# Machine-learning estimates

ML-HSE06 with spin–orbit coupling run on Ga₀.₄₃₇₅In₀.₅₆₂₅As/AlSb₀.₈₇₅As₀.₁₂₅ heterojunction, (001) orientation, at the in-plane lattice constant of InP finished: predicted bandgap of AlAs₀.₁₂₅Sb₀.₈₇₅ = 1.17 eV
ML-HSE06 with spin–orbit coupling run on In₀.₀₆₂₅Al₀.₃₁₂₅Ga₀.₆₂₅N/Ga₀.₅Al₀.₅N heterojunction, (0001) orientation, at the in-plane lattice constant of GaN finished: predicted bandgap of Al₀.₅Ga₀.₅N = 4.12 eV
ML-HSE06 with spin–orbit coupling run on In0.5Al0.5As/In0.3125Al0.125Ga0.5625As on GaAs(001) finished: predicted bandgap of In₀.₃₁₂₅Al₀.₁₂₅Ga₀.₅₆₂₅As = 1.11 eV
ML-HSE06 with spin–orbit coupling run on AlP₀.₇₅As₀.₂₅/Al₀.₇₅Ga₀.₂₅As₀.₉₃₇₅Sb₀.₀₆₂₅ heterojunction, (001) orientation, at the in-plane lattice constant of InP finished: predicted bandgap of Al₀.₇₅Ga₀.₂₅As₀.₉₃₇₅Sb₀.₀₆₂₅ = 1.55 eV
ML-HSE06 with spin–orbit coupling run on In0.8125Ga0.1875As0.875P0.125/In0.9375Al0.0625As on In0.25Al0.75Sb(001) finished: predicted bandgap of In₀.₉₃₇₅Al₀.₀₆₂₅As = 0.226 eV
ML-HSE06 with spin–orbit coupling run on InP₀.₃₁₂₅As₀.₆₈₇₅/AlSb₀.₈₇₅As₀.₁₂₅ heterojunction, (001) orientation, at the in-plane lattice constant of GaSb finished: predicted bandgap of AlAs₀.₁₂₅Sb₀.₈₇₅ = 1.49 eV
ML-HSE06 with spin–orbit coupling run on GaSb/In₀.₅Al₀.₅As₀.₃₁₂₅Sb₀.₆₈₇₅ heterojunction, (001) orientation, at the in-plane lattice constant of GaSb finished: predicted bandgap of In₀.₅Al₀.₅As₀.₃₁₂₅Sb₀.₆₈₇₅ = 0.95 eV
ML-HSE06 with spin–orbit coupling run on CdS₀.₃₁₂₅Se₀.₄₃₇₅Te₀.₂₅/Al₀.₃₁₂₅In₀.₆₈₇₅As heterojunction, (001) orientation, at the in-plane lattice constant of AlP₀.₀₆₂₅Sb₀.₉₃₇₅ finished: predicted bandgap of In₀.₆₈₇₅Al₀.₃₁₂₅As = 0.70 eV
ML-HSE06 with spin–orbit coupling run on Ge₀.₂₅Si₀.₇₅/In₀.₃₇₅Al₀.₆₂₅P₀.₉₃₇₅Sb₀.₀₆₂₅ heterojunction, (001) orientation, at the in-plane lattice constant of Si₀.₀₃Ge₀.₉₇ finished: predicted bandgap of In₀.₃₇₅Al₀.₆₂₅P₀.₉₃₇₅Sb₀.₀₆₂₅ = 1.76 eV
ML-HSE06 with spin–orbit coupling run on Al0.125Ga0.875Sb/CdTe on In0.9375Ga0.0625P(001) finished: predicted bandgap of CdTe = 0.87 eV
ML-HSE06 with spin–orbit coupling run on MgSe/InSb heterojunction, (001) orientation, at the in-plane lattice constant of Zn₀.₅₆₂₅Cd₀.₄₃₇₅Te finished: predicted bandgap of InSb = 0.141 eV
ML-HSE06 with spin–orbit coupling run on Si0.3125Ge0.6875/Si0.40625Ge0.59375 on Si0.0625Ge0.9375(001) finished: predicted bandgap of Si₀.₄₀₆₂₅Ge₀.₅₉₃₇₅ = 0.74 eV